| compound | space group | theory | remark | top zone-centre optical mode [cm⁻¹] |
|---|---|---|---|---|
| Bi3InO6 (bismuth indium oxide) | P-1, no. 2 | ML-DFT (r2SCAN) | without LO-TO splitting | 618 |
| PbCaCrTeO6 | Pc, no. 7 | ML-r2SCAN+U | without LO-TO splitting | 743 |
| BaCu3Ru4O12 (barium copper ruthenium oxide) | Im-3, no. 204 | ML-DFT (r2SCAN) | without LO-TO splitting | 600 |
| Hf8C4ON3 | R-3m | ML-DFT (r2SCAN) | without LO-TO splitting | 659 |
| SrMnTeO6 | P312, no. 149 | ML-DFT (r2SCAN) | without LO-TO splitting | 699 |
| Li4BiGaO6 (lithium bismuth gallium oxide) | C2, no. 5 | ML-DFT (r2SCAN) | without LO-TO splitting | 610 |
| Mg3Zn16Cd21Se32S8 | Imm2 | ML-r2SCAN+rVV10 | without LO-TO splitting | 335 |
| PbRe2O8 | P31m | ML-DFT (r2SCAN) | without LO-TO splitting | 1021 |
| Cs2KGdF6 (cesium potassium gadolinium fluoride) | P-3m1, no. 164 | ML-DFT (r2SCAN) | without LO-TO splitting | 450 |
| Sn2As7Br | P213, no. 198 | ML-DFT (r2SCAN) | without LO-TO splitting | 250 |
| SrCa3Si2 | Pmc21 | ML-DFT (r2SCAN) | without LO-TO splitting | 265 |
| CsNa2Cl3·2H2O | C2/c, no. 15 | ML-DFT (r2SCAN) | without LO-TO splitting | 3633 |
| Sr2SnSb4 (strontium tin antimonide) | P21/m, no. 11 | ML-r2SCAN+U+rVV10 | without LO-TO splitting | 182 |
| ZnMn2(PO4)2 | C2/c, no. 15 | ML-r2SCAN+U | without LO-TO splitting | 1142 |
| Zr2CoRhAs2 | Pm | ML-DFT (r2SCAN) | without LO-TO splitting | 264 |
| zircon-type dysprosium orthovanadate | - | ML-DFT (r2SCAN) | without LO-TO splitting | 917 |